ML-r2SCAN meta-GGA predicts that La₂Te₃ (Pnma) has a r2SCAN high-frequency relative permittivity of 10. ML-r2SCAN+rVV10 with HSE06 band edges predicts that Pmmn Ag3Sn(001) on Pnma Na2S5(011), fit 2 (remark: this method failed a lab check) has an E_c − E_F at the interface of 1.4 eV. ML-r2SCAN+U predicts that FeAs3O6 (Cmc21) has a predicted band gap of 2.3 eV. ML-r2SCAN with HSE06 band edges gives a film of ScIr₂ on Ge (001) (remark: this method failed a lab check) an E_c − E_F at the interface of 0.4 eV. ML-r2SCAN meta-GGA predicts that the (102) surface of Al3Ga3Fe4B2O18 (C2) has an energy of adsorption of H₂O (r²SCAN meta-GGA) of -1.4 eV. ML-HSE06 + spin-orbit coupling gives the Ge₁₋ₓSnₓ (x = 0.125)–Si₁₋ₓGeₓ (x = 0.34375) heterointerface grown on Si₀.₇₅Ge₀.₂₅(001) (remark: this method failed a lab check) a ΔE_v (Ge₀.₈₇₅Sn₀.₁₂₅ relative to Si₀.₆₅₆₂₅Ge₀.₃₄₃₇₅) of 1.0 eV. an ML model of a dielectric-dependent hybrid + spin-orbit coupling gives the PbHfₓTi₁₋ₓO₃ (x = 0.25)–BiScO₃ heterointerface grown on BiScO₃(001) (remark: this method failed a lab check) a ΔE_c (BiScO₃ relative to PbHf₀.₂₅Ti₀.₇₅O₃) of 0.8 eV. ML-r2SCAN+U and HSE06 gives Ni₃O₂(PO₄)₂ (P2₁/c) a static k value of 10. ML-r2SCAN meta-GGA gives Y15Al9Ni2Rh4 (Pm) a ΔH_f of -0.6 eV atom⁻¹. ML-r2SCAN+rVV10 gives CuAl₂Sn₂P₅ (P2₁2₁2) (remark: without LO-TO splitting) a highest optical phonon frequency at Γ of 447 1/cm. ML-r2SCAN meta-GGA predicts that LaVO₄ (I4₁/amd) has an ion-clamped dielectric constant of 3.9. ML-r2SCAN meta-GGA gives CsBiSb₂Se₅ (P1) a r2SCAN high-frequency relative permittivity of 9. ML-r2SCAN with hybrid band edges predicts that amorphous Ti0.8Mg0.2O1.1N0.47 on monolayer WS2 (remark: a learned potential made the glass; this method failed a lab check) has a conduction band offset (Ti₀.₈Mg₀.₂O₁.₁N₀.₄₇ relative to WS₂) of 0.3 eV. ML-r2SCAN+rVV10 gives amorphous Zr₀.₇La₀.₁₃Hf₀.₁₁Si₀.₀₆O₁.₄₈N₀.₃ (remark: a learned potential made the glass) a per-atom formation energy of -3.3 eV atom⁻¹. ML-r2SCAN meta-GGA gives SrCa₂Ir₆P₆ (Immm) an ω_p of 3.0 eV. an ML model of a learned potential gives amorphous Si₀.₆₉Al₀.₂₄Sr₀.₀₇O₁.₀₄N₀.₅₁ a density of 2.8 g/cc.